Properties predicted by machine learning (not first-principles results)

With ML-r2SCAN, we obtain for amorphous Ta85Zr15 oxide (remark: a learned potential made the glass) a static dielectric constant of 20.

Calculations on HgCdTe2 (P3m1) with ML-r2SCAN+rVV10 yield a mean linear thermal expansion at 300 K of 4 ppm/K.